Surrogate-model predictions

With estimated r2SCAN+rVV10, we obtain for PdTe(10-10) grown on YNi2(110) a work of separation of 2.67 J m-2.
With estimated r2SCAN+rVV10, we obtain for Pm-3m CsAu(110) on I-42d CuAlTe2(110) a work of separation of 0.73 J m-2.
With estimated r2SCAN+rVV10, we obtain for ScSb(100) grown on AuZn(110) a work of separation of 1.31 J m-2.
With estimated r2SCAN+rVV10, we obtain for Ir(110) grown on Cu3Ge(001) a work of separation of 4.1 J m-2.
With estimated r2SCAN+rVV10, we obtain for P63/mmc Mo2GaC(0001) on I-42d AgAlSe2(103) (remark: this method failed a lab check: work of separation) a work of separation of 2.64 J m-2.
Calculations on In(110) grown on Au(111) with estimated r2SCAN+rVV10 yield a work of separation of 1.81 J m-2.
Calculations on LaPt2(100) grown on AlInN2(100) [wurtzite (11-20)] with estimated r2SCAN+rVV10 (remark: this method failed a lab check: work of separation) yield a work of separation of 2.59 J m-2.
With estimated r2SCAN+rVV10, we obtain for V3Ge(111) grown on TaP(101) a work of separation of 4.29 J m-2.
With estimated r2SCAN+rVV10, we obtain for Ni(111) grown on TiSb2(101) a work of separation of 3.04 J m-2.
Calculations on Cu2ZnSiTe4(001) grown on Rh2S3(100) with estimated r2SCAN+rVV10 yield a work of separation of 0.98 J m-2.
Calculations on I-42m Ag2BaGeS4(100) on P-3m1 La2O3(0001) with estimated r2SCAN+rVV10 yield a work of separation of 0.67 J m-2.
Calculations on WN(10-10) grown on YB4(110) with estimated r2SCAN+rVV10 yield a work of separation of 2.61 J m-2.
With estimated r2SCAN+rVV10, we obtain for SrGa4(103) grown on Pd3Te2(010) a work of separation of 1.82 J m-2.
With estimated r2SCAN+rVV10, we obtain for YZn(100) grown on PtCoO2(0001) a work of separation of 6.1 J m-2.
With estimated r2SCAN+rVV10, we obtain for PrMg(100) grown on YGe3(010) a work of separation of 3.16 J m-2.
With estimated r2SCAN+rVV10, we obtain for Bi2TeO5(100) grown on Bi2Al4O9(100) a work of separation of 0.22 J m-2.